Within ML-HSE06+D3, ordered Mg0.5Cd0.5Te [I-42d, No. 122] is found to have a predicted Eg of 2.48 eV. Within ML-HSE06 hybrid DFT, Mg8Zn4HgTe5S8 [Ccc2] is found to have a predicted Eg of 2.69 eV.